Estimates, from a fitted model

Columns: ML-estimated mean atomic volume [Å^3]; ML-estimated highest phonon frequency [cm⁻¹]; ML-estimated thermal conductivity [W/m·K]; ML-estimated shear modulus G [GPa]
BaTePdO6 | 15.08 677 4.37 38
La0.8Y0.2TaO2N | 13.38 794 7.6 100
intermetallic TiCrGa | 14.78 311 8.7 67
Y2SnPb2F18 (yttrium tin lead fluoride) | 14.47 631 1.48 24
Eu2SrCuO5 (europium strontium copper oxide) | 13.46 598 3.74 56
CrBr1.2Cl1.8 (P3212) | 23.9 364 1.56 13
Zn3O4 | 11.28 653 8.6 46
SmGaO3 (samarium gallium oxide) | 11.34 684 6.1 90
SbAu2 | 20.0 151 25.5 24
Cs4CdIn2Cl12 (cesium cadmium indium chloride) | 30.0 323 0.66 10
SnP2 (tin phosphide) | 20.5 392 15.0 34
CeRbEuH2O2 | 17.50 1009 2.06 27
PGe4Rh3 | 15.28 359 9.7 67
La7Rh2S2 (lanthanum rhodium sulfide) | 28.1 236 1.58 20
KInS2O6 | 15.31 1083 1.98 15
Rb2NaGdF6 (rubidium sodium gadolinium fluoride) | 17.53 443 1.51 21